Calculated results with some random noise added

[approximate DFT-HSE06] wurtzite GaN in P63mc, Cd on Ga's site next to O on N's site: binding energy for E_F at the VBM (positive = bound) = 0.37 eV
[approximate DFT-HSE06] rhombohedral LaAlO3 in R-3c, Mg on Al's site next to interstitial H: binding energy for neutral defects (positive = bound) = 5.6 eV